Formula, Functional, Remark, Schottky barrier Φn [eV]
Ru2B3 on InGaAs2(001), ML-r²SCAN with HSE06 band edges, this method failed a lab check, -0.1
zirconium monogermanide/zinc oxide (0001) contact, ML-r²SCAN with HSE06 band edges, this method failed a lab check, -0.8